{"formula": "KTlMo2O8", "sg": "P-3m1", "xc": "ML-r2SCAN", "effective mass (holes) [m_0]": 4.0}
{"formula": "SiO2-BaO-K2O glass (24.5 mol% BaO and 2 mol% K2O, balance SiO2)", "xc": "ML-r²SCAN+rVV10", "remark": "a learned potential made the glass", "Young's modulus of elasticity [GPa]": 53}
{"formula": "Bi", "sg": "I-43m", "case": "Zn in dilute solid solution", "xc": "ML-r2SCAN", "heat of solution ΔH_sol from the pure element [eV]": 0.61}
{"formula": "BiAg2LaSe2S2", "sg": "P-1", "xc": "ML-r2SCAN", "shear modulus [GPa]": 20.3}
{"formula": "Ba2MgIn4Sn3", "sg": "P-4m2", "xc": "ML-r2SCAN", "remark": "without LO-TO splitting", "highest-frequency Γ mode without LO–TO splitting [cm^-1]": 202}
{"formula": "MgMnV5O12", "sg": "P1", "xc": "ML-r²SCAN+U", "ΔEf [eV atom⁻¹]": -2.43}
{"formula": "Ga2MgCa4", "sg": "R-3m", "xc": "ML-r2SCAN", "Drude plasma frequency [eV]": 2.42}
{"formula": "AlSiCN", "sg": "Pmn21", "case": "H interstitial", "xc": "an ML model of the study of a defect (r²SCAN, against HSE06's band edges, with one trapped carrier's self-interaction removed)", "remark": "further charges may be stable", "defect formation energy for a midgap Fermi level, minimized over the allowed atomic chemical potentials [eV]": 2.35}
{"formula": "ZnCoP2O7", "sg": "P-1", "case": "(01-1) surface", "xc": "ML-r²SCAN+U", "E_surf [J/m^2]": 0.62}
{"formula": "HfB2 (11-20) [P6/mmm]/LaSF (001) [P4/nmm] contact", "xc": "ML-r²SCAN+rVV10 with HSE06 band edges", "remark": "this method failed a lab check", "ΦBn [eV]": -0.17}
{"formula": "amorphous As63Mg23Al14 oxide", "xc": "ML-r²SCAN+rVV10", "remark": "a learned potential made the glass", "ρ [g/cc]": 3.94}
{"formula": "Al4CaBaSi2", "sg": "P-6m2", "xc": "ML-r2SCAN", "bulk modulus K [GPa]": 56}
{"formula": "Fm-3m Na2O(110) on F-43m InP(110)", "xc": "ML-r²SCAN+rVV10 with HSE06 band edges", "VBM of Na2O relative to InP [eV]": -2.21}
{"formula": "Te0.48Si0.36Hf0.16O2 glass", "xc": "ML-r²SCAN+rVV10", "remark": "a learned potential made the glass", "Young's modulus of elasticity [GPa]": 59}
{"formula": "Zn5Mg5Y8La2", "sg": "Pmm2", "xc": "ML-r2SCAN", "shear modulus [GPa]": 25.2}
{"formula": "ZrCr3O6", "sg": "P1", "xc": "ML-r²SCAN+U", "bulk modulus K [GPa]": 197}
{"formula": "Pt4NaY2Ge3", "sg": "P-4m2", "xc": "ML-r2SCAN", "ΔEf [eV atom⁻¹]": -0.88}
{"formula": "Mn2MoGeN", "sg": "P4/mbm", "xc": "ML-r²SCAN, quasi-harmonic to first order", "r2SCAN-calculated average linear thermal expansivity at T = 300 K [×10⁻⁶ K⁻¹]": 11.0}
{"formula": "YIn2BiS6", "sg": "R3", "xc": "ML-r2SCAN", "average electron effective mass [m_0]": 0.61}
{"formula": "PaK3O4", "sg": "Cmmm", "case": "C atom occupying an O lattice site", "xc": "ML-r²SCAN with HSE06 band edges", "remark": "further charges may be stable", "(0/1-) level relative to the valence band maximum [eV]": 3.02}
{"formula": "BiSrO2Br", "sg": "Cmcm", "case": "O vacancy", "xc": "ML-r²SCAN with HSE06 band edges", "remark": "further charges may be stable", "(0/1-) level relative to the valence band maximum [eV]": 3.84}
{"formula": "Sn2Nb4C", "sg": "Pbam", "case": "(010)-oriented surface", "xc": "ML-r2SCAN", "electron work function [eV]": 4.20}
{"formula": "ZnTe", "sg": "F-43m", "case": "As on Te's site", "xc": "an ML model of the study of a defect (r²SCAN, against HSE06's band edges)", "remark": "further charges may be stable", "defect formation energy for a midgap Fermi level, minimized over the allowed atomic chemical potentials [eV]": -0.11}
{"formula": "Rh5Ni3", "sg": "C2/c", "xc": "ML-r2SCAN", "ΔEf [eV atom⁻¹]": 0.05}
{"formula": "a-ZrO2/WZr interface", "xc": "ML-r2SCAN", "remark": "a learned potential made the glass; this method failed a lab check", "WF_eff [eV]": 3.73}
{"formula": "Se4O9", "sg": "R-3", "xc": "ML-r²SCAN and r²SCAN+rVV10", "electronic contribution to the dielectric constant": 3.80}
{"formula": "AlSeBr", "sg": "Pnma", "case": "(010) surface", "xc": "ML-r2SCAN", "VBM depth below vacuum [eV]": 6.99}
{"formula": "YNiSb (100) [F-43m] deposited on RbBaF3 (110) [Pm-3m]", "xc": "ML-r²SCAN+rVV10 with HSE06 band edges", "VBM of YNiSb relative to RbBaF3 [eV]": 6.05}
{"formula": "Pb (111) on Ta3N5 (011)", "xc": "ML-r²SCAN+rVV10 with HSE06 band edges", "ΦBn [eV]": 0.00}
{"formula": "β-AlGaO3/β-Al0.75Ga1.25O3 on β-Al0.25Ga1.75O3(010)", "xc": "an ML model of a dielectric-dependent hybrid + spin-orbit coupling", "remark": "this method failed a lab check", "VBM of β-AlGaO3 relative to β-Al0.75Ga1.25O3 [eV]": -0.03}
{"formula": "Y2C3N6", "sg": "R-3c", "xc": "ML-HSE06", "electronic contribution to the dielectric constant": 3.32}
{"formula": "Ga5In3O12", "sg": "Ia-3d", "case": "Li interstitial", "xc": "an ML model of the study of a defect (r²SCAN, against HSE06's band edges)", "remark": "further charges may be stable", "defect formation energy for a midgap Fermi level, minimized over the allowed atomic chemical potentials [eV]": 0.15}